{"compound": "Ba₃ScNiPdO₉", "space_group": "Pca2₁", "system": "calculated at 300 K", "method": "ML-r²SCAN+U", "isotopically pure lattice thermal conductivity [W/(m K)]": 2.38}
{"compound": "Ba3La6Ce2O16", "space_group": "I4/mmm", "system": "at 300 K", "method": "ML-DFT-r2SCAN", "isotopically pure lattice thermal conductivity [W/(m K)]": 2.57}
{"compound": "Al4GeSe3S", "space_group": "P1", "system": "at 300 K", "method": "ML-DFT-r2SCAN", "isotopically pure lattice thermal conductivity [W/(m K)]": 14.4}
{"compound": "AlSbO₄", "space_group": "Cmmm", "system": "calculated at 300 K", "method": "ML-DFT-r2SCAN", "isotopically pure lattice thermal conductivity [W/(m K)]": 45}